Surrogate-model predictions

Formula & Symmetry & Case & Functional & Remark & Result \\
\hline
monoclinic zirconium oxide & - & Zr-site Mg adjacent to Zr-site W (Mg_Zr–W_Zr) & surrogate DFT-HSE06 & - & complex binding energy (> 0 is attractive) for neutral defects 4.79 eV \\
α-aluminium oxide & - & Al-site C adjacent to O-site S (C_Al–S_O) & estimated DFT-HSE06 & shallow levels aren't counted & (+/0) level relative to the valence band maximum 4.87 eV \\
zinc blende ZnS & F-43m & Zn-site Mg adjacent to interstitial Cr (Mg_Zn–Cr_i) & estimated DFT-HSE06 & - & complex binding energy (> 0 is attractive) for Mg_Zn^× + Cr_i^• → (Mg_Zn–Cr_i)^• 0.16 eV \\
α-calcium difluoride & - & vacant F site adjacent to interstitial N (Va_F–N_i) & surrogate DFT-HSE06 & shallow levels aren't counted & (-/2-) level relative to the valence band maximum 9.29 eV \\
wurtzite aluminium nitride & P6_3mc & Al-site C adjacent to Al-site Mg (C_Al–Mg_Al) & ML-estimated DFT-HSE06 & - & complex binding energy (> 0 is attractive) for p-type limit, EF = Ev 0.79 eV \\
wurtzite gallium(III) nitride & P6_3mc & Ga-site Nb adjacent to a vacant N site (Nb_Ga–Va_N) & surrogate DFT-HSE06 & - & complex binding energy (> 0 is attractive) for p-type limit, EF = Ev -1.72 eV \\
o-hafnium dioxide & Pca2_1 & O-site P adjacent to a vacant Hf site (P_O–Va_Hf) & ML-estimated DFT-HSE06 & - & complex binding energy (> 0 is attractive) for EF = Ev + Eg/2 2.54 eV \\
diamond-cubic germanium & - & Mn interstitial migration, q = +1 & estimated DFT-r2SCAN & - & migration barrier 0.35 eV \\
c-elemental silicon & - & interstitial Cl adjacent to interstitial H (Cl_i–H_i) & surrogate DFT-HSE06 & - & complex binding energy (> 0 is attractive) for neutral defects 2.15 eV \\
rutile TiO2 & P42/mnm & N on O's site next to interstitial H & ML-predicted DFT-HSE06 & - & complex binding energy (> 0 is attractive) for N_O^••••• + H_i^• → (N_O–H_i)^•••••• 0.15 eV \\
β-Ga2O3 & C2/m & Zr on Ga's site next to interstitial Co & estimated DFT-HSE06 & - & complex binding energy (> 0 is attractive) for n-type limit, EF = Ec -0.42 eV \\
HfZrO4 & Pc & Na on Hf's site next to Y on Zr's site, an ordered alloy & ML-DFT-HSE06 & - & complex binding energy (> 0 is attractive) for Fermi level at the host's own trapped hole's level 0.68 eV \\
ZB indium(III) phosphide & - & P-site F adjacent to P-site N (F_P–N_P) & ML-predicted DFT-HSE06 & - & complex binding energy (> 0 is attractive) for F_P^× + N_P^× → (F_P–N_P)^× 0.4 eV \\
zincblende GaAs & - & pair made of Sr incorporated on the Ga sublattice and Br incorporated on the As sublattice & ML-predicted DFT-HSE06 & - & complex binding energy (> 0 is attractive) for EF = Ev + Eg/2 1.13 eV \\
α-quartz silicon dioxide & - & Cu interstitial migration, q = 0 & ML-estimated DFT-r2SCAN & - & migration barrier 0.13 eV \\
2H-tungsten(IV) selenide & P6_3/mmc & Se-site Cl adjacent to interstitial Ni (Cl_Se–Ni_i) & ML-estimated DFT-HSE06 & - & complex binding energy (> 0 is attractive) for Cl_Se^× + Ni_i^× → (Cl_Se–Ni_i)^× 0.14 eV \\
h-BN & P63/mmc & C on N's site next to Nb on B's site & ML-estimated DFT-HSE06 & shallow levels aren't counted & (0/-) level relative to the valence band maximum 4.14 eV \\
bixbyite indium sesquioxide & - & In-site Be adjacent to O-site Te (Be_In–Te_O) & ML-predicted DFT-HSE06 & - & complex binding energy (> 0 is attractive) for Be_In′ + Te_O^•• → (Be_In–Te_O)^• 2.5 eV \\
3C-SiC & F-43m & Mn on Si's site next to Pt on C's site & ML-estimated DFT-HSE06 & - & complex binding energy (> 0 is attractive) for Mn_Si^× + Pt_C^× → (Mn_Si–Pt_C)^× 1.91 eV \\
B3 aluminium arsenide & - & Al-site Mn adjacent to Al-site Nb (Mn_Al–Nb_Al) & estimated DFT-HSE06 & - & complex binding energy (> 0 is attractive) for Mn_Al′ + Nb_Al^• → (Mn_Al–Nb_Al)^× 0.62 eV \\
tungstenite (tungsten disulphide) & P6_3/mmc & W-site Re adjacent to W-site Ti (Re_W–Ti_W) & ML-estimated DFT-HSE06 & - & complex binding energy (> 0 is attractive) for Re_W^• + Ti_W′′ → (Re_W–Ti_W)′ 0.98 eV \\
cubic yttrium(III) oxide & Ia-3 & Y-site Ga adjacent to Y-site Hf (Ga_Y–Hf_Y) & surrogate DFT-HSE06 & - & complex binding energy (> 0 is attractive) for Ga_Y′′ + Hf_Y^× → (Ga_Y–Hf_Y)′′ 0.41 eV \\
B1 magnesia & - & Mg-site Y adjacent to interstitial Be (Y_Mg–Be_i) & ML-estimated DFT-HSE06 & - & complex binding energy (> 0 is attractive) for Y_Mg^× + Be_i^× → (Y_Mg–Be_i)^× 0.75 eV \\
hexagonal La2O3 & P-3m1 & Na on La's site next to interstitial H & ML-DFT-HSE06 & - & complex binding energy (> 0 is attractive) for Na_La^× + H_i^• → (Na_La–H_i)^• 0.59 eV \\